Surrogate-model predictions

zinc-blende GaAs in F-43m, Al on Ga's site next to N on As's site by estimated HSE06 hybrid DFT -> binding energy (positive if they attract) (between neutral defects) 0.27 eV
Al2O3 in #12, migration of the S_O–V_O pair, θ-phase, doubly negative by ML-HSE06 hybrid DFT -> migration barrier 4.64 eV
2H-WS2 in #194, pair made of Se at the S position and Re at the W position by ML-predicted HSE06 hybrid DFT (remark: shallow levels aren't counted) -> transition level above valence band (+1/0) 1.02 eV
HfO2 in #29, pair made of interstitial F and Lu at the Hf position by estimated HSE06 hybrid DFT -> binding energy (positive if they attract) (Lu_Hf(-1) + F_i(0) → Lu_Hf–F_i(-1)) 0.32 eV
monoclinic ZrO2, pair made of W at the Zr position and Ta at the Zr position by ML-HSE06 hybrid DFT -> binding energy (positive if they attract) (Ta_Zr(0) + W_Zr(-1) + e⁻ → Ta_Zr–W_Zr(-2)) 0.15 eV
zircon-type ZrSiO4, pair made of Ta at the Si position and C at the Si position by surrogate HSE06 hybrid DFT -> binding energy (positive if they attract) (C_Si(0) + Ta_Si(+1) → C_Si–Ta_Si(+1)) 0.41 eV
ordered Hf0.5Zr0.5O2 in #7, pair made of interstitial Li and Te at the O position, ordered alloy by ML-estimated HSE06 hybrid DFT (remark: shallow levels aren't counted) -> transition level above valence band (+5/+3) 1.17 eV
4H-SiC in P63mc, Ag on C's site next to Ge on Si's site by estimated HSE06 hybrid DFT -> binding energy (positive if they attract) (Ag_C(0) + Ge_Si(0) → Ag_C–Ge_Si(0)) 0.2 eV
SiO2 in #154, migration of the F_O–V_O pair, α-quartz, triply positive by ML-estimated r2SCAN meta-GGA -> migration barrier 2.98 eV
2H-WSe2 in #194, pair made of Ti at the W position and Ga at the W position by estimated HSE06 hybrid DFT (remark: shallow levels aren't counted) -> transition level above valence band (-1/-2) 0.7 eV
β-Si3N4 in #176, pair made of interstitial Be and Re at the Si position by ML-estimated HSE06 hybrid DFT (remark: shallow levels aren't counted) -> transition level above valence band (+1/0) 3.36 eV
cubic Y2O3 in #206, pair made of Zn at the Y position and Mg at the Y position by estimated HSE06 hybrid DFT -> binding energy (positive if they attract) (Mg_Y(0) + Zn_Y(+1) → Mg_Y–Zn_Y(+1)) 1 eV
rutile SnO2 in P42/mnm, Y on Sn's site next to Zn on Sn's site by ML-estimated HSE06 hybrid DFT (remark: shallow levels aren't counted) -> transition level above valence band (-2/-3) 2.11 eV
cubic diamond (C), pair made of interstitial O and the C self-interstitial by ML-HSE06 hybrid DFT (remark: shallow levels aren't counted) -> transition level above valence band (0/-1) 3.89 eV
bixbyite In2O3, pair made of interstitial Cu and Ge at the In position by ML-predicted HSE06 hybrid DFT -> binding energy (positive if they attract) (Ge_In(+1) + Cu_i(+1) → Ge_In–Cu_i(+2)) -0.02 eV
GaN, pair made of a vacancy on the N sublattice and F at the N position by ML-HSE06 hybrid DFT -> binding energy (positive if they attract) (F_N(0) + v_N(-1) → F_N–v_N(-1)) 0.88 eV
Ge, pair made of a substitutional P dopant and a substitutional N dopant by ML-HSE06 hybrid DFT -> binding energy (positive if they attract) (Fermi level at the conduction band's bottom) 1.1 eV
fluorite CaF2, pair made of Se at the F position and S at the F position by ML-predicted HSE06 hybrid DFT (remark: shallow levels aren't counted) -> transition level above valence band (0/-1) 5.36 eV
ZnTe, migration of the Ti_Zn–V_Zn pair, triply negative by ML-r2SCAN meta-GGA -> migration barrier 1.47 eV
MgO in Fm-3m, Ca on Mg's site next to Re on Mg's site by ML-HSE06 hybrid DFT (remark: shallow levels aren't counted) -> transition level below conduction band (+1/0) 1.7 eV
Si, pair made of interstitial F and interstitial Cl by ML-estimated HSE06 hybrid DFT -> binding energy (positive if they attract) (Cl_i(+1) + F_i(+1) → Cl_i–F_i(+2)) 0.17 eV
InP, pair made of C at the P position and Be at the In position by ML-HSE06 hybrid DFT (remark: shallow levels aren't counted) -> transition level above valence band (+2/+1) 0.24 eV
wurtzite AlN in P63mc, interstitial Na next to interstitial Na by ML-predicted HSE06 hybrid DFT -> binding energy (positive if they attract) (Fermi level at the conduction band's bottom) 1.22 eV
BAs in #216, diffusion of interstitial Mo, zinc-blende, singly positive by surrogate r2SCAN meta-GGA -> migration barrier 2.52 eV
HfSiO4 in I41/amd, interstitial Fe next to interstitial N by ML-predicted HSE06 hybrid DFT -> binding energy (positive if they attract) (Fe_i(+3) + N_i(+2) → Fe_i–N_i(+5)) -1.67 eV
ZnO, diffusion of interstitial H, singly negative by estimated r2SCAN meta-GGA -> migration barrier 1.17 eV
cubic Sc2O3, pair made of interstitial Cr and Al at the Sc position by ML-predicted HSE06 hybrid DFT (remark: shallow levels aren't counted) -> transition level below conduction band (-1/-2) 0.16 eV